Surrogate-model predictions for possibly hypothetical materials (not first-principles results):

ML-r2SCAN+rVV10 gives Nb(110) bonded to rock salt-structured HfN(001) (remark: this method failed a lab check) a work of separation of 3.21 J/m².

ML-r2SCAN+rVV10 gives Mo(110) bonded to calcium hexaboride-structured LaB<sub>6</sub>(111) (remark: this method failed a lab check) a work of separation of 3.20 J/m².

ML-r2SCAN+rVV10 predicts that Ni(001) bonded to MnP-structured NiGe(011) (remark: this method failed a lab check) has a work of separation of 3.33 J/m².

ML-r2SCAN+rVV10 gives Nb(110) bonded to wolframite-structured MgWO<sub>4</sub>(010) (remark: this method failed a lab check) a work of separation of 1.48 J/m².

ML-r2SCAN+rVV10 gives CoAl(110) bonded to rock salt-structured MgO(001) (remark: this method failed a lab check) a work of separation of 0.69 J/m².

ML-r2SCAN+rVV10 gives Ir(001) bonded to rock salt-structured KCl(001) (remark: this method failed a lab check) a work of separation of 0.54 J/m².

ML-r2SCAN+rVV10 predicts that Bi(0001) bonded to scheelite-structured CaMoO<sub>4</sub>(001) (remark: this method failed a lab check) has a work of separation of 0.28 J/m².

ML-r2SCAN+rVV10 gives Al(001) bonded to ZrO<sub>2</sub>(001) (baddeleyite type) (remark: this method failed a lab check) a work of separation of 1.29 J/m².